ML-r²SCAN+rVV10 predicts that Pt2SeO3 (C2/m) (at 300 K) has a heat-carrier mean free path (median) of 192 nm.